{"compound": "silver tin fluoride (Ag3SnF7)", "space_group": "#8", "method": "ML-r2SCAN+U", "remark": "without LO-TO splitting", "highest phonon wavenumber at q = 0 (without LO–TO splitting) [cm⁻¹]": 554}
{"compound": "rhombohedral Bi2Se3(0001) grown on cubic C(100)", "method": "ML-r2SCAN+rVV10", "remark": "this method failed a lab check", "work of separation (WoS) [J/m2]": 0.75}
{"compound": "calcium bismuth selenide (Ca5Bi2Se2)", "space_group": "#12", "method": "ML-r2SCAN+rVV10", "predicted band-gap energy [eV]": 0.76}
{"compound": "Rh dissolved in Cu at 900 K", "method": "ML-r2SCAN meta-GGA", "grain boundary segregation free energy [eV]": -0.13}
{"compound": "HfTe2S2", "space_group": "#176", "system": "absolute temperature 300 K", "method": "ML-r2SCAN+rVV10", "lattice thermal conductivity κl in the absence of isotopic disorder [W/m-K]": 3.18}
{"compound": "Sc-Cu-Au compound ScCu3Au2", "space_group": "#194", "system": "(11-20)-oriented surface", "method": "ML-r2SCAN meta-GGA", "specific surface energy [J/m2]": 1.38}
{"compound": "Ga7FeO12", "space_group": "P-1", "system": "(110) surface", "method": "ML-r2SCAN meta-GGA", "ionization potential (IP) [eV]": 6.50}
{"compound": "sodium gold telluride (Na4Au6Te5)", "space_group": "#190", "method": "ML-r2SCAN+rVV10", "hole effective mass [m0]": 0.77}